Estimates for ideal, clean interfaces

| Compound | Theory | Remark | Result |
|---|---|---|---|
| tetragonal Nb3B2(111) on tetragonal AgInSe2(110) | estimated r²SCAN+rVV10 | this method failed a lab check: work of separation | interface separation energy 2.57 J/m2 |
| P-421c Pd4Se(100) on Fd-3m Si(100) | estimated r²SCAN+rVV10 | this method failed a lab check: work of separation | interface separation energy 3.89 J/m2 |
| trigonal SrMg2Bi2(0001) on trigonal La2O2Se(0001) | estimated r²SCAN+rVV10 | - | interface separation energy 0.92 J/m2 |
| tetragonal Ta4N5(001) on inverse perovskite Ti3InN(100) | estimated r²SCAN+rVV10 | - | interface separation energy 4.06 J/m2 |
| ε-Ni3N(0001) on hexagonal YSi2(11-20) | estimated r²SCAN+rVV10 | - | interface separation energy 3.74 J/m2 |
| hexagonal MnSb(10-10) on tetragonal LaOF(100) | estimated r²SCAN+rVV10 | this method failed a lab check: work of separation | interface separation energy 1.02 J/m2 |
| P4/mmm TiAl(001) on Pm-3m Sc3InN(100) | estimated r²SCAN+rVV10 | - | interface separation energy 2.99 J/m2 |
| Im-3m V(110) on P63/mmc Nb2GaC(10-10) | estimated r²SCAN+rVV10 | - | interface separation energy 3.31 J/m2 |
| trigonal Ta2C(0001) on monoclinic MoTe2(001) | estimated r²SCAN+rVV10 | - | interface separation energy 1.91 J/m2 |
| Sr(001) on Na2O(110) | estimated r²SCAN+rVV10 | this method failed a lab check: a work of adhesion's change between two substrates | work of interfacial separation per unit area 0.98 J/m2 |
| monoclinic NbSe3(001) on tetragonal BaTiO3(110) | estimated r²SCAN+rVV10 | this method failed a lab check: work of separation | interface separation energy 0.64 J/m2 |
| hexagonal Ti(0001) on B2 TmTl(111) | estimated r²SCAN+rVV10 | - | interface separation energy 2.73 J/m2 |
| hexagonal C(0001) on cubic TmAu(100) | estimated r²SCAN+rVV10 | - | interface separation energy 1.43 J/m2 |
| body-centered cubic Na(110) on hexagonal TaS2(0001) | estimated r²SCAN+rVV10 | - | interface separation energy 1.77 J/m2 |
| Fd-3m TiW(100) [bcc (100)] on P4/mmm PdHg(111) | estimated r²SCAN+rVV10 | - | interface separation energy 3.69 J/m2 |
| B35 CoSn(0001) on hexagonal MoTe2(0001) | estimated r²SCAN+rVV10 | this method failed a lab check: work of separation | interface separation energy 1.19 J/m2 |